Predictions of a model fitted to DFT for possibly hypothetical materials (not calculations)

Ti3Cd on amorphous Al2O3 with 7 O/nm² between them by ML-r2SCAN meta-GGA (remark: a learned potential made the glass; this method failed a lab check) -> effective work function 3.77 eV
a-Sn$_{0.52}$Ga$_{0.23}$In$_{0.18}$Al$_{0.07}$O$_x$ by ML-r2SCAN+rVV10 (remark: a learned potential made the glass) -> formation energy -1.89 eV/atom
AlNb$_4$Lu$_3$O$_{16}$ (space group Immm) by ML-r2SCAN0 -> static dielectric constant 24.1
amorphous Ge41Hf11Si33S15 by ML-r2SCAN+rVV10 (remark: a learned potential made the glass) -> Young's modulus 88 GPa
MgRb$_3$As$_2$Se$_5$S$_2$ (space group P2$_1$/m), (001) facet by ML-r2SCAN+rVV10 -> ionization potential 4.57 eV
CuAu(101) on a Mo$_2$C(111) substrate by ML-r2SCAN+rVV10 (remark: this method failed a lab check) -> work of separation 2.90 J/m²
PdZnBi$_2$O$_6$ (space group R3) by ML-HSE06 hybrid DFT -> electronic permittivity 7.23
Ba2P6O17 (space group P21) by ML-HSEsol -> electronic permittivity 2.46
Ca$_2$V$_2$O$_7$(101) with an Y$_4$C$_5$(110) overlayer by ML-r2SCAN+rVV10 with HSE06 band edges (remark: this method failed a lab check) -> electron barrier 0.57 eV
TiAlInO$_5$ (space group Amm2), (010) facet by ML-r2SCAN meta-GGA -> surface energy 1.20 J/m²
β-(In$_x$Ga$_{1-x}$)$_2$O$_3$ (x = 0.625)/β-AlGaO$_3$ heterojunction, strained to β-Ga$_2$O$_3$ ($\bar{2}$01) by an ML model of a dielectric-dependent hybrid + spin-orbit coupling (remark: this method failed a lab check) -> electron barrier from the first layer into the second 1.45 eV
Ti$_4$AsRu$_7$ (space group I2$_1$2$_1$2$_1$), (211) facet by ML-r2SCAN meta-GGA -> surface energy 2.46 J/m²
Sm$_2$CoS$_2$O$_{14}$Mo$_2$ (space group C2/c), evaluated at temperature T = 300 K by ML-r2SCAN+U -> isotopically pure lattice thermal conductivity 1.66 W/(m K)
bilayer of ZrTeSe by ML-r2SCAN+rVV10 (remark: this method failed a lab check) -> work of separation 0.295 J/m²
LiGa(CN2)2 (space group Pbcn) by ML-r2SCAN meta-GGA -> electronic permittivity 3.82
Li$_2$SO$_4$ (space group Cmcm), Ca on the S site (CaS) by ML-r2SCAN with HSE06 band edges (remark: further charges may be stable) -> transition level above valence band (+1/0) 2.11 eV